# Properties predicted by machine learning for known or invented materials

| compound | symmetry | case | method | γ_surf [J/m^2] |
|---|---|---|---|---|
| CuHfTaTe5 | P21/c | (21-1) surface | ML-r²SCAN | 0.16 |